A fitted model's guesses for known or invented materials.

When Mg2ScCrSe5 [P2/m] is calculated with ML-r2SCAN, the modulus of rigidity is 35.3 GPa. We ran ML-r2SCAN on LiPtPS2 [P1] and found that its valence-band hole effective mass is 0.97 mₑ. When a copper vacancy defect in TlCuMnSe2 [I-4m2] (at the defect's most favorable μ limit) is calculated with ML-r2SCAN with HSE06 band edges (remark: further charges may be stable), the defect formation energy at mid-gap is -0.17 eV. We ran ML-r2SCAN on the (141) surface of KNa2PuO5 [Immm] and found that its E_vac − E_VBM is 4.61 eV.